Machine-learning estimates for known or invented materials (not first-principles results).

ML-r²SCAN run on Zr3In2C2 (space group P-3m1, No. 164), V_{Zr}^× center, Zr-rich finished: energy of formation = 4.8 eV
ML-r2SCAN+rVV10 run on non-crystalline As33Se9Te58 (remark: a learned potential made the glass) finished: density = 5.3 g/cm3
ML-r2SCAN+rVV10 run on B9H10N2Si2 (space group P-1, No. 2) finished: ΔHf = -0.2 eV atom⁻¹
ML-r²SCAN run on Ti4BiSbO11 (space group C2/c, No. 15) finished: shear modulus = 64 GPa
ML-r2SCAN+U and HSE06 run on ZnNiO2 (space group I4_1/amd, No. 141) finished: optical dielectric constant = 4.7
ML-r²SCAN run on Ti10C7 (space group C2/m, No. 12) finished: shear modulus = 130 GPa
ML-r2SCAN+rVV10 with HSE06 band edges run on F-43m CdS (110)/I-42d CuGaSe2 (101) stack, fit 2 finished: valence band step from the substrate to the film = -1.1 eV
ML-HSE06+SOC run on In0.6875Al0.3125P/Zn0.6875Cd0.3125S heterojunction on a (110) GaAs substrate (remark: this method failed a lab check) finished: conduction band step from the first layer to the second layer = -0.4 eV
ML-r2SCAN+rVV10 run on amorphous Ga45Ti28Sn27 oxide (remark: a learned potential made the glass) finished: Young's modulus of elasticity = 122 GPa
ML-r²SCAN run on Ce5Si4Ni10Ge6 (space group P4_2mc, No. 105) finished: estimated energy band gap = 0.0 eV
ML-HSE run on LiCdBS3 (space group Cc, No. 9) finished: estimated energy band gap = 3.7 eV
ML-r²SCAN run on SrPd(VO4)2 (space group P-3) finished: estimated energy band gap = 2.1 eV
ML-HSE06+SOC run on Zn0.4375Cd0.5625Se/In0.6875Al0.3125As heterojunction on a (001) In0.9375Ga0.0625P substrate (remark: this method failed a lab check) finished: valence band step from the second layer to the first layer = -0.7 eV
ML-HSE06 with spin-orbit coupling where it matters, over all directions run on antimony telluroiodide (space group Pnma, No. 62), carriers: electrons finished: electron band mass = 0.3 m₀
ML-r2SCAN with HSE06's shift run on non-crystalline Zr0.49Ti0.45Nb0.06O2.03 (remark: a learned potential made the glass; this method failed a lab check) finished: estimated Tauc optical gap = 4.2 eV
ML-r²SCAN run on (10-10) Ta7Ir6B8 surface (space group P6/m, No. 175) finished: work function φ = 4.7 eV